the HfMo2/SiGe (110) interface was studied in ML-r2SCAN meta-GGA, where its specific interfacial energy equals 0.30 J/m^2.
Within ML-r2SCAN meta-GGA, sigma-phase Rh4Ta11 (201) is found to have a surface energy of 2.93 J/m^2.
The Hf self-interstitial in hafnium lead oxide HfPbO4 (I41/a, tetragonal) (Δμ at the growth limit of lowest defect ΔHf) was studied in ML-r2SCAN with HSE06 band edges (remark: further charges may be stable), where its defect formation energy with EF halfway between the VBM and CBM equals 2.44 eV.
Within ML-r2SCAN meta-GGA, the Ti–Hg exchange defect in ordered Mg4Hg7Ti4Al0.5In0.5 (P31m, trigonal) (charge: 0) is found to have a site-exchange energy for two neighboring atoms of 0.56 eV.
Within ML-r2SCAN and HSE06, FO3SrV (F222, orthorhombic) is found to have an εs of 9.0.
BaSe (100) [Fm-3m] deposited on GeSe (001) [Pnma] was studied in ML-r2SCAN+rVV10 with HSE06 band edges, where its valence band discontinuity ΔEv (positive if higher in BaSe) equals -0.90 eV.
Within ML-r2SCAN meta-GGA, intermetallic VRuBe4 (111) (F-43m, cubic) is found to have a H adsorption energy (r2SCAN) of -1.03 eV.
SmMo2Fe10 (Immm) was studied in ML-r2SCAN meta-GGA (remark: 4f levels left out), where its predicted electronic band gap equals 0.00 eV.
A dilute Ti solute in Zr (Fm-3m) was studied in ML-r2SCAN meta-GGA, where its solution energy relative to the elemental solute equals 0.35 eV.
Within ML-r2SCAN meta-GGA, AuC3CrIn2Nb6 (P3m1, trigonal) is found to have a predicted electronic band gap of 0.00 eV.
Within ML-r2SCAN meta-GGA, the (001) surface of platinum aluminum germanide PtAl4Ge5 (Pmma, orthorhombic) is found to have a WF of 4.76 eV.
Within ML-r2SCAN+U, ZnP3O8 (P63mc) is found to have a conduction-band effective mass of 2.16 mₑ.
Within ML-r2SCAN+rVV10, quasi-harmonic to first order, ordered CaB4Se3.5S3.5 (Pmn21, orthorhombic) is found to have a direction-averaged linear expansion coefficient αL(300 K) computed with the r2SCAN functional of 8.8 ppm/K.
intermetallic RbCo16Sn2 (P-3m1, trigonal) was studied in ML-r2SCAN meta-GGA, where its Drude plasma frequency equals 3.92 eV.
The (11-1) surface of rhodium germanide Rh7Ge (C2/m, monoclinic) was studied in ML-r2SCAN+rVV10, where its surface energy equals 2.55 J/m^2.
Within ML-r2SCAN meta-GGA, Ni3Pd12Rh (Pnnm) is found to have an orientation-averaged linear expansion coefficient α(300 K) of 12.4 ppm/K.